Estimated by a model fitted to DFT

| Crystal | System | Functional | Result |
|---|---|---|---|
| polar orthorhombic HfO2 | complex of scandium replacing a hafnium atom and a Si_Hf substitution | ML-HSE06 | binding energy (positive if they attract) (Sc_Hf(-1) + Si_Hf(-2) → Sc_Hf–Si_Hf(-3)) -0.11 eV |
| 4H-SiC | one F atom in place of a host C atom with interstitial Na as its nearest neighbour | ML-estimated HSE06 | binding energy (positive if they attract) (F_C(-1) + Na_i(+1) → F_C–Na_i(0)) 1.84 eV |